Surrogate-model predictions

Compound	Case	Functional	Remark	(2+/+) defect level below the bottom of the conduction band [eV]
monoclinic Ga2O3	pair made of an iron interstitial and a beryllium-on-gallium substitution (Fe_i–Be_Ga)	surrogate DFT-HSE06	shallow levels aren't counted	3.74